# Estimates from a network trained on simulations for materials that may not exist

When a F-for-Se substitution in calcium pyroselenite (No. 15) is calculated with an ML model of the study of a defect (r2SCAN+rVV10, against HSE06's band edges, with one trapped carrier's self-interaction removed) (remark: further charges may be stable), the defect formation energy (DFE) with E$_F$ at the center of the band gap, under defect-favoring growth conditions is 1.99 eV.
When Sr$_2$BiSbO$_6$ (No. 14) is calculated with ML-r²SCAN, the enthalpy of formation is -2.24 eV/atom.
We ran ML-r2SCAN+rVV10 on amorphous Ge25S51Hf17Se7 (remark: a learned potential made the glass) and found that its E-modulus is 36.3 GPa.
When the interface between amorphous Ba$_{0.8}$Ti$_{0.2}$O$_{1.2}$ and 4H-SiC is calculated with ML-r2SCAN with hybrid band edges (remark: a learned potential made the glass; this method failed a lab check), the conduction-band offset (Ba$_{0.8}$Ti$_{0.2}$O$_{1.2}$ minus 4H-SiC) is -0.12 eV.